Surrogate-model predictions

3C-SiC, nearest-neighbor pair of interstitial nitrogen and lutetium in place of one carbon atom by surrogate HSE06 -> neutral binding energy 1.74 eV
BN in F-43m, complex of scandium in place of one boron atom and a nitrogen vacancy by ML-HSE06 -> neutral complex dissociation energy 3.11 eV
wurtzite GaN, Y at a site normally held by Ga as a nearest neighbour of a single S atom replacing N by surrogate HSE06 -> binding energy (positive if they attract) (Fermi level at the valence band's top) -0.15 eV
β-Ga2O3, substitutional Si on the O sublattice paired with Zn replacing a Ga atom by estimated HSE06 -> complex binding energy with E_F at the host's own trapped hole's level 3.88 eV
α-Al2O3, Fe interstitial paired with one F atom in an interstitial position at nearest-neighbour distance by ML-predicted HSE06 -> complex binding energy, F_i(-1) + Fe_i(+2) → F_i–Fe_i(+1) 1.47 eV
wurtzite AlN, substitutional C on the N site next to K at a site normally held by Al by ML-predicted HSE06 -> binding energy when E_F lies at the valence band's top 4.23 eV
anatase TiO2 in I41/amd, C_O-Y_Ti complex by ML-HSE06 -> complex binding energy, C_O(+6) + Y_Ti(-1) → C_O–Y_Ti(+5) 0.7 eV
B4 ZnO, extra, interstitial H atom beside O replacing a Zn atom by ML-predicted HSE06 -> fixed-charge binding energy for O_Zn(+1) + H_i(+1) → O_Zn–H_i(+2) 0.69 eV
HfO2 in Pca21, N on O's site next to Sc on Hf's site by surrogate HSE06 -> complex binding energy for total charge 0 0.36 eV
rhombohedral LaAlO3, complex of Be replacing an Al atom and a Be_Al substitution by ML-estimated HSE06 -> neutral binding energy 0.69 eV
Hf0.5Zr0.5O2 in hafnia's polar orthorhombic form, with Hf and Zr in alternate (001) planes, B atom occupying a Hf site paired with Ti on the Hf site by ML-estimated HSE06 -> fixed-charge binding energy for B_Hf(+1) + Ti_Hf(0) → B_Hf–Ti_Hf(+1) 0.45 eV
silicon, first-neighbour pair formed by Se on the Si sublattice and interstitial F by surrogate HSE06 -> pair binding energy (Se_Si(+1) + F_i(-1) → Se_Si–F_i(0)) 1.09 eV
zinc-blende GaAs, Si on Ga's site next to interstitial Co by estimated HSE06 -> binding energy of the 0 complex -0.2 eV
zinc-blende ZnTe, Al atom occupying a Zn site paired with Cd in place of one Zn atom by estimated HSE06 -> defect-pair binding energy for Al_Zn(+1) + Cd_Zn(0) → Al_Zn–Cd_Zn(+1) 0.09 eV
bixbyite In2O3, Ca_In substitutional defect next to a vacancy left by a missing In atom by surrogate HSE06 -> binding energy for all-neutral constituents 1.42 eV
zircon, ZrSiO4, nearest-neighbor pair of Y at a Zr site and In on the Zr site by ML-estimated HSE06 -> binding energy (positive if they attract) (In_Zr(0) + Y_Zr(0) → In_Zr–Y_Zr(0)) 0.4 eV
InGaZnO4 in P2/m, Ba_In-P_Zn pair, an ordered alloy by surrogate HSE06 -> energy gain upon Ba_In(-1) + P_Zn(+1) → Ba_In–P_Zn(0) 0.63 eV
wurtzite BeO in P63mc, H atom at an interstitial site beside a Fe atom at an interstitial site by surrogate HSE06 -> complex binding energy with E_F at the conduction band's bottom -0.46 eV
bixbyite Y2O3, Ag on the Y site beside Ag substituting for Y by estimated HSE06 -> complex binding energy with E_F at the conduction band's bottom -0.81 eV
bulk 2H-MoS2, complex of the Ta-on-Mo substitution and Cr at an interstitial site at nearest-neighbour separation by ML-estimated HSE06 -> binding energy (positive if they attract) (Ta_Mo(-1) + Cr_i(+2) → Ta_Mo–Cr_i(+1)) 1.01 eV
monoclinic ZrO2, carbon at an oxygen site paired with a Sn_Zr substitution by estimated HSE06 -> complex binding energy, C_O(+6) + Sn_Zr(0) → C_O–Sn_Zr(+6) 0.07 eV
α-quartz SiO2, C on Si's site next to Sr on Si's site by ML-predicted HSE06 -> binding energy (positive if they attract) (C_Si(0) + Sr_Si(-1) → C_Si–Sr_Si(-1)) 1.73 eV
zinc-blende InP in F-43m, Na substituting for In next to a vacancy on the P site by ML-estimated HSE06 -> binding energy (positive if they attract) (Na_In(-2) + v_P(+3) → Na_In–v_P(+1)) 2.25 eV
rutile GeO2 in P42/mnm, one Sn atom in place of a host Ge atom directly beside a single K interstitial by ML-estimated HSE06 -> energy lowering upon pairing, Sn_Ge(0) + K_i(+1) → Sn_Ge–K_i(+1) 0.05 eV
hexagonal La2O3 in P-3m1, Al on La's site next to interstitial vanadium (V, which isn't a vacancy) by ML-predicted hybrid DFT (HSE06) -> binding energy (positive if they attract) (Al_La(0) + vanadium_i(+2) → Al_La–vanadium_i(+2)) 0.9 eV